Machine-learning estimates for possibly hypothetical materials (not first-principles results):

Ca3PbSe4 in P2/c, C on Se's site | an ML model of the study of a defect (r2SCAN, against HSE06's band edges, with one trapped carrier's self-interaction removed) (remark: further charges may be stable) | defect formation energy E_f (EF at midgap, most favorable chemical potentials) 4.7 eV
Lu2Si2O7 in P43212, #96, (001)-oriented surface | ML-DFT (r2SCAN) | VBM depth below vacuum 5.9 eV
Ba3Ir4Nb4 in C2/m, (601) surface | ML-RPBE | *CO adsorption energy ΔE from RPBE -2.0 eV
Cs2LiCr3F12 in R-3m, #166 | ML-r2SCAN+U+rVV10 | electron effective mass m* 4 m0
CuAlOS in P4/nmm | ML-hybrid DFT (HSE06) | estimated energy band gap 0.8 eV
BeCd2AsI3 in Pm, #6 | ML-DFT (r2SCAN) | ion-clamped dielectric constant (r²SCAN) 5.3
Ge/Al0.5Ga0.5P on GaAs(110) | ML-HSE06+SOC (remark: this method failed a lab check) | conduction-band offset (Al0.5Ga0.5P minus Ge) 0.0 eV
Fr2U3S6 in C2/m, #12, neutral sulfur vacancy, S-rich chemical potentials | ML-DFT (r2SCAN) | formation enthalpy 4.5 eV
P-4m2 AlInP2(001) [zincblende (100)] on Fm-3m CaF2(110), fit 2 | ML-r2SCAN+rVV10 with HSE06 band edges | valence-band offset (AlInP2 minus CaF2) 5.1 eV
melt-quenched amorphous Al35.3Mg4.1Si1.2O59.4 | ML-DFT (r2SCAN) (remark: a learned potential made the glass) | energy of formation -3.1 eV per atom
KTaxNb1−xO3 (x = 0.5)/CaZrxTi1−xO3 (x = 0.75) heterojunction, coherently strained to (001)-oriented LaScO3 | an ML model of a dielectric-dependent hybrid+SOC (remark: this method failed a lab check) | conduction-band offset (CaZr0.75Ti0.25O3 minus KTa0.5Nb0.5O3) 1.3 eV
Co4Al in I4/m, #87 | ML-r2SCAN, quasi-harmonic to first order | αV/3 at room temperature (r2SCAN) 11 ppm/°C
zinc-blende aluminum antimonide (110)/orthorhombic bismuth metasilicate (100) junction | ML-r2SCAN+rVV10 with HSE06 band edges | valence-band offset (AlSb minus Bi2SiO5) 2.7 eV
amorphous Ca2La2O5 on InP | ML-r2SCAN with hybrid band edges (remark: a learned potential made the glass; this method failed a lab check) | CBO (Ca2La2O5 minus InP) 2.3 eV
Ga3AlO6 in P-1, #2, silicon replacing gallium, growth conditions most conducive to defect formation | ML-r2SCAN with HSE06 band edges (remark: further charges may be stable) | defect formation energy with EF halfway between the VBM and CBM -0.8 eV
BaSr2Be2Si2N6 in C2/c, #15 | ML-DFT (r2SCAN) | bulk modulus 119 GPa